Estimates, from a fitted model

ML-estimated elastic constant C12 [GPa]:
Mo3Sb2.44Te4.56 | 42.2
SnMg0.21Ta0.79O3 | 64
Zn0.95Hg0.05Te | 42.3
Co2Cu15Sm2 | 91
RuV2Se7 | 27.4
Al1.95Fe0.18Mg0.08O4Y0.04Zn0.74 (Fd-3m, no. 227) | 169
Fm-3m Ag0.97Au0.03 | 91
Sn3Ti | 57
BiTmO3 (P63/mcm, no. 193) | 65
HgCaO2 | 37.2
MnCeSbS | 34.8
Hf0.95Zr0.05 | 73
Zr2Yb2O7 | 103
SrNaF3 | 27.9
TiCa3Br3F7 | 23.0
Rh3P | 193